Estimates, from a fitted model

Columns: ML-estimated bulk modulus B [GPa]; ML-estimated highest phonon frequency [cm⁻¹]; ML-estimated energy of formation [eV/atom]; ML-estimated thermal conductivity k [W/(m K)]; ML-estimated volume per atom [Å³]
As4ClH4NS6: 16.7 1768 -0.20 1.3 18.6
Rb3BSe3: 13.3 820 -1.07 0.76 34
intermetallic Gd₀.₅Sc₀.₅: 45.6 169 -0.12 10 29
TmAgSe2: 57 189 -1.34 0.9 24
HfAsSe: 111 241 -1.16 2.6 19.8
SrFe₃TeS₃: 44.3 388 -0.90 1.6 21
Rb2Tc2Hg3SO14: 34.8 1173 -1.36 0.8 16.6
BiTaSe₄ (bismuth tantalum selenide): 41.6 248 -0.56 1.0 25